# Output of a DFT surrogate for materials that may not exist

With ML-r2SCAN+rVV10, we obtain for a Ba2SrTeS4(1 0 0) slab (space group P1) a surface energy per unit area of 0.46 J/m2.

With ML-r2SCAN, we obtain for crystalline RhTa/a-HfO2 (remark: a learned potential made the glass; this method failed a lab check) an effective work function (EWF) of 4.04 eV.

Calculations on CaPb2CdTe2O12 (space group P-3) with ML-r2SCAN+rVV10 yield an elastic shear modulus of 44.4 GPa.

With ML-r2SCAN+rVV10, we obtain for RhS6I3 (space group R-3c) a predicted bandgap energy of 1.40 eV.

Calculations on a Ca3Pd6BiGeSi3(0 0 1) slab (space group P4mm) with ML-r2SCAN yield a surface energy per unit area of 0.85 J/m2.

Calculations on a Ba3AlS4Br(0 1 1) slab (space group Pnma) (from the bulk band edges) with ML-r2SCAN+rVV10 yield an ionization energy of 4.61 eV.

With ML-r2SCAN+rVV10 with HSE06 band edges, we obtain for Pd(001) on TiO2(100) (rutile structure) an electron barrier height of 0.47 eV.

Calculations on Zn (0001) on BaF2 (111) with ML-r2SCAN+rVV10 (remark: this method failed a lab check) yield a W_sep of 0.39 J/m2.

With ML-r2SCAN+rVV10, we obtain for Ag2Sr2USe6 (space group C2/m) an effective mass of a hole (m*h) of 0.94 m_e.

With ML-r2SCAN+rVV10, we obtain for CdI (space group P-3m1) an effective mass of a hole (m*h) of 0.70 m_e.

Calculations on Ca7Hf5Mg7P13 (space group C2) with ML-r2SCAN yield a predicted bandgap energy of 0.00 eV.

With ML-HSE06 + SOC, we obtain for the InAs0.375P0.0625Sb0.5625–In0.6875Al0.3125As0.5625Sb0.4375 heterointerface on a (001) InAs substrate (remark: this method failed a lab check) a VBO (InAs0.375P0.0625Sb0.5625 relative to In0.6875Al0.3125As0.5625Sb0.4375) of 0.31 eV.